Compound	Symmetry	Case	Functional	Remark	Result
(11-1)-oriented triclinic CrY2H2 surface	P1, #1	-	ML-r2SCAN meta-GGA	-	surface energy σ 1.11 J m⁻²
orthorhombic Sr2Si	Pnma, #62	-	ML-r2SCAN, quasi-harmonic to first order	-	average linear CTE at 300 K (r2SCAN) 14.4 10⁻⁶/K
Li6MgBr8	Fm-3m	-	ML-HSE06 hybrid DFT	-	high-frequency dielectric constant ε_∞ 3.17
a-B33H18N36Nb13 (mass density 2.786 g cm⁻³)	-	-	ML-r2SCAN+rVV10	a learned potential made the glass	E_form -0.61 eV atom⁻¹
monoclinic Cu2FeBeF9	C2/m, #12	-	ML-r2SCAN+U	-	CBM effective mass 22.0 m_0
Y3Hf4Zr9C6N2	P63/mmc	-	ML-r2SCAN meta-GGA	-	elastic shear modulus 86 GPa
Rh2Si–AlGaN2(000-1) interface	-	-	ML-r2SCAN meta-GGA	-	specific interfacial energy 2.15 J m⁻²
KSbO3/La0.5Y0.5ScO3 heterojunction, pseudomorphic on NaSbO3(001)	-	-	an ML model of a dielectric-dependent hybrid + SOC	this method failed a lab check	ΔE_c (La0.5Y0.5ScO3 relative to KSbO3) 3.95 eV
Fddd TiSi2(111) deposited on Pca21 ZrO2(110)	-	-	ML-r2SCAN+rVV10	this method failed a lab check	work of separation (WoS) 1.39 J m⁻²
Ba5Ti2P6	P-1	at 300 K	ML-r2SCAN meta-GGA	-	κ_lat without phonon-isotope scattering 1.41 W/mK
NiBi2 on β-Ga2O3(100)	-	-	ML-r2SCAN with HSE06 band edges	this method failed a lab check	electron barrier height 0.40 eV
CaPb3–InGaP2(001) interface	-	-	ML-r2SCAN with HSE06 band edges	this method failed a lab check	electron barrier height 0.67 eV